Ba1 Pt3 Sr1 (space group #156) by ML-r2SCAN+rVV10 => product of bulk resistivity and mean free path (ρ<sub>0λ</sub>) along the optimal axis 25 ×10⁻¹⁶ Ω m²
Mg14 Sc1 Zn1 (space group #123) by ML-DFT-r2SCAN => reflectivity for light of wavelength 550 nm 83 %